Q: What does ML-r2SCAN+U give for Zn3AgCr4(PRh4)8 in P1?
A: The total DOS at the Fermi energy is 0.7 per eV per atom.